Estimates for ideal, clean interfaces

We ran ML-estimated r2SCAN+rVV10 on trigonal PtSe₂(0001) on top of hexagonal Ti₂GaC(0001) and found that its work of separation W_sep is 2.8 J/m^2. We ran ML-estimated r2SCAN+rVV10 on cubic ScPd₃(100) on top of tetragonal ScPO₄(110) (remark: this method failed a lab check: work of separation) and found that its work of separation W_sep is 1.2 J/m^2. We ran ML-estimated r2SCAN+rVV10 on cubic CsPbCl₃(110) on top of rhombohedral KNdTe₂(101̄4) and found that its work of separation W_sep is 0.4 J/m^2. When P213 PdGa(110) on Fm-3m Al(111) is calculated with ML-estimated r2SCAN+rVV10, the work of separation W_sep is 2.8 J/m^2. We ran ML-estimated r2SCAN+rVV10 on Cmcm HfSi2(010) on Pm-3m LaAlO3(110) (remark: this method failed a lab check: work of separation) and found that its work of separation W_sep is 1.9 J/m^2. When P-62m Pt2Ge(11-21) on Fm-3m Pt(111) is calculated with ML-estimated r2SCAN+rVV10, the work of separation W_sep is 3.2 J/m^2. We ran ML-estimated r2SCAN+rVV10 on α-W(110) on top of cubic YbHg(110) and found that its work of separation W_sep is 2.9 J/m^2. When face-centered cubic Ag(110) on top of tetragonal ZnGeAs₂(101) is calculated with ML-estimated r2SCAN+rVV10 (remark: this method failed a lab check: work of separation), the work of separation W_sep is 1.1 J/m^2. When cubic RuAl(111) on top of orthorhombic TaNi₃(010) is calculated with ML-estimated r2SCAN+rVV10, the work of separation W_sep is 5.7 J/m^2. When body-centered cubic V(110) on top of tetragonal Sn(110) is calculated with ML-estimated r2SCAN+rVV10, the work of separation W_sep is 2.8 J/m^2. We ran ML-estimated r2SCAN+rVV10 on orthorhombic MoP₂(010) on top of rhombohedral NaLuS₂(0001) (remark: this method failed a lab check: work of separation) and found that its work of separation W_sep is 0.4 J/m^2. We ran ML-estimated r2SCAN+rVV10 on face-centered cubic Ag(100) on top of trigonal Sc₂C(101̄0) and found that its work of separation W_sep is 1.7 J/m^2. When cubic Laves phase NdPt₂(111) on top of thortveitite-type Lu₂Si₂O₇(110) is calculated with ML-estimated r2SCAN+rVV10 (remark: this method failed a lab check: work of separation), the work of separation W_sep is 1.6 J/m^2. When Cmcm Zr3AlN(010) on P63/mmc Nb4AlC3(0001) is calculated with ML-estimated r2SCAN+rVV10, the work of separation W_sep is 3.9 J/m^2. When Pm-3m ZrRu(110) on P-3m1 CaMg2Sb2(0001) is calculated with ML-estimated r2SCAN+rVV10 (remark: this method failed a lab check: work of separation), the work of separation W_sep is 1.7 J/m^2. When Cmcm TiSi2(010) on P6222 TaGe2(0001) is calculated with ML-estimated r2SCAN+rVV10, the work of separation W_sep is 3.5 J/m^2.